Surrogate-model predictions

We ran surrogate r2SCAN+rVV10 on I4/m Ta4N5(100) on P4/mmm CuAu(101) and found that its ideal work of separation is 2.18 J m⁻².
We ran surrogate r2SCAN+rVV10 on hexagonal Ta₂GaC(0001) on an orthorhombic PtF₄(010) substrate (remark: this method failed a lab check: work of separation) and found that its ideal work of separation is 6.15 J m⁻².